Formula	Symmetry	System	Theory	Height of occupied surface states above the valence-band maximum (VBM) [eV]
CsTaB$_2$O$_6$	No. 31	(100) facet	ML-r2SCAN	0.90
Sr$_3$Si$_2$Al$_6$O$_{16}$	No. 2	(121) facet	ML-r2SCAN	0.74